Formula & Symmetry & System & Theory & Remark & Result \\
\hline
CaSnAs2 & I-42d & Ca and Sn on each other's sites, charge: 0 & ML-r2SCAN+rVV10 & - & close anti-site pair energy 1.81 eV \\
Ti7WSnO & C2221 & (010) surface & ML-r2SCAN meta-GGA & - & work function Φ 3.92 eV \\
Al0.8125Ga0.1875As0.75Sb0.25/In0.4375Al0.375Ga0.1875As interface (substrate: Al0.5625Ga0.4375P(001)) & - & - & ML-HSE06 + SOC & this method failed a lab check & VBO (Al0.8125Ga0.1875As0.75Sb0.25 relative to In0.4375Al0.375Ga0.1875As) 0.09 eV \\
Hf2O3S & P4/nmm & - & ML-r2SCAN, quasi-harmonic to first order & - & direction-averaged linear expansion coefficient αL(300 K) computed with the r2SCAN functional 8.3 ppm/K \\
Sb & R-3m & dilute Ca solute & ML-r2SCAN+rVV10 & - & enthalpy of solution from the pure element -1.09 eV \\
Al0.875In0.125P/GaP0.125As0.875 interface (substrate: GaP(001)) & - & - & ML-HSE06 + SOC & this method failed a lab check & VBO (In0.125Al0.875P relative to GaAs0.875P0.125) -1.07 eV \\
monolayer WSSe (S side down) on Au(110) & - & - & ML-r2SCAN+rVV10 with HSE06 band edges & this method failed a lab check & barrier height ΦBn 0.48 eV \\
KTlMgF6 & #74 & - & ML-r2SCAN meta-GGA & - & hole effective mass 5.6 m0 \\
LaCu2Sc2 & #139 & - & ML-r2SCAN meta-GGA & - & estimated energy gap 0.00 eV \\
YVO4(110)–Rh(001) interface & - & - & ML-r2SCAN+rVV10 with HSE06 band edges & - & barrier height ΦBn 0.69 eV \\
Li2Cu2TiS4 & #121 & copper-on-lithium antisite defect (Cu_Li) & ML-r2SCAN with HSE06 band edges & further charges may be stable & E(1+/0) - E_VBM 0.22 eV \\
Nb4Al2O11 & C2/c & - & ML-r2SCAN meta-GGA & - & modulus of rigidity (G) 94 GPa \\
Mo2SiO7 (120) & #3 & - & ML-r2SCAN meta-GGA & - & work function Φ 5.80 eV \\
Sn5Sb2 & #166 & Sn_i migration, path: the easiest & ML-r2SCAN on a learned potential's paths & - & migration barrier 0.21 eV \\
Ni6O7 & #2 & neutral oxygen-site vacancy (V_O), O-rich regime & ML-r2SCANh & - & formation energy 2.69 eV \\
CaAl2O(BO3)2 & #167 & lanthanum dopant on a calcium site (La_Ca) & ML-r2SCAN with HSE06 band edges & further charges may be stable & E(1+/0) - E_VBM 5.81 eV \\
melt-quenched amorphous 65.5SiO2·17P2O5·17.5BaO & - & - & ML-r2SCAN with HSE06's shift & a learned potential made the glass; this method failed a lab check & estimated Eg (Tauc) 7.03 eV \\
SrSn0.25Hf0.75O3/BaTi0.25Hf0.75O3 interface (substrate: KNbO3(001)) & - & - & an ML model of a dielectric-dependent hybrid + SOC & this method failed a lab check & CBO (BaHf0.75Ti0.25O3 relative to SrHf0.75Sn0.25O3) -1.87 eV \\
crystalline RuTc gate electrode on a-ZrO2, with 4.5 interfacial O atoms per nm² & - & - & ML-r2SCAN meta-GGA & a learned potential made the glass & unrelaxed work of separation 2.23 J m⁻² \\
Zn2B2PdO8 & #9 & carbon dopant on an oxygen site (C_O) & ML-HSE06 hybrid DFT & further charges may be stable & E(0/1−) - E_VBM 1.97 eV \\
MgGa3Pt4 & I4/mmm & - & ML-r2SCAN meta-GGA & - & modulus of rigidity (G) 51 GPa \\
Mg3Ga3N5 & #15 & - & ML-HSE06 hybrid DFT & - & estimated energy gap 2.47 eV \\
Ca4TiMnSi4 & #12 & - & ML-r2SCAN meta-GGA & - & plasma frequency 1.25 eV \\
melt-quenched amorphous 83GeO2·17TiO2 & - & - & ML-r2SCAN meta-GGA & a learned potential made the glass & estimated band gap (tail states included) 3.66 eV \\